# Surrogate-model predictions

Within ML-r2SCAN+rVV10, LiAlSi<sub>6</sub>Sn<sub>2</sub>As<sub>3</sub> (P6<sub>3</sub>/m) (temperature: 300) is found to have a κ<sub>L</sub> (avg., isotopically pure, 300 K, r2SCAN-BTE) of 5.1 W m⁻¹ K⁻¹. Within ML-HSE06 with spin-orbit coupling, SiSCl<sub>2</sub> (Pna2<sub>1</sub>) is found to have an estimated bandgap of 5.70 eV. Within ML-r2SCAN, from the Fermi surface, HfTiZn3N (P1) is found to have an average Drude plasma frequency of 2.93 eV. a-Zr-Ge-O (cation ratio Zr:Ge = 78:22) was studied in ML-r2SCAN with HSE06's shift (remark: a learned potential made the glass; this method failed a lab check), where its estimated Tauc band gap equals 5.14 eV. La<sub>6</sub>Y<sub>18</sub>Zn<sub>3</sub>CuSn<sub>8</sub> (R3m) was studied in ML-r2SCAN, where its ΔE<sub>f</sub> equals -0.55 eV atom⁻¹. NiPtSn (P-62c) was studied in ML-r2SCAN, where its estimated bandgap equals 0.00 eV. Within ML-r2SCAN+rVV10 with HSE06 band edges, ML antimonene on a tin(100) electrode (remark: this method failed a lab check) is found to have a Schottky barrier height for electrons of 0.74 eV. Within ML-r2SCAN with HSE06 band edges, the Mg<sub>2</sub>Cu–germanium(110) interface (remark: this method failed a lab check) is found to have a Schottky barrier height for electrons of 0.58 eV. a CaSn<sub>0.5</sub>Zr<sub>0.5</sub>O<sub>3</sub>/LaIn<sub>0.5</sub>Ga<sub>0.5</sub>O<sub>3</sub> heterostructure, strained to K<sub>0.5</sub>Ag<sub>0.5</sub>NbO<sub>3</sub> (001) was studied in an ML model of a dielectric-dependent hybrid+SOC (remark: this method failed a lab check), where its conduction band lineup (LaGa<sub>0.5</sub>In<sub>0.5</sub>O<sub>3</sub> measured from CaZr<sub>0.5</sub>Sn<sub>0.5</sub>O<sub>3</sub>) equals -0.70 eV. Within ML-r2SCAN, a (11-1)-oriented Ca<sub>8</sub>RhPd<sub>2</sub> surface (C2/m) is found to have a γ<sub>surf</sub> of 0.57 J/m2. Within ML-r2SCAN+rVV10, amorphous Ir45K40Ca8Al7 oxide (remark: a learned potential made the glass) is found to have a Young modulus of 40.5 GPa. Within ML-r2SCAN, a (30-32)-oriented Li<sub>2</sub>SbPF<sub>12</sub> surface (P321) (from the bulk band edges) is found to have an ionization potential (IP) of 10.82 eV.